# Learned estimates of DFT results for possibly hypothetical materials (not first-principles results)

[ML-DFT (r2SCAN)] monoclinic Cu3 Pd9 Sr1 in C2/m: optical reflectivity R at 450 nm = 53.5 %
[ML-DFT (r2SCAN)] orthorhombic Ni1 Sc1 Y3 in Cmmm: optical reflectivity R at 450 nm = 48.5 %
[ML-DFT (r2SCAN)] Sr2RuRh in Fm-3m: optical reflectivity R at 450 nm = 47.8 %
[ML-DFT (r2SCAN)] hexagonal Co4 Fe9 Ga2 Mg2 Zn12 in P6̄2m: optical reflectivity R at 450 nm = 54.0 %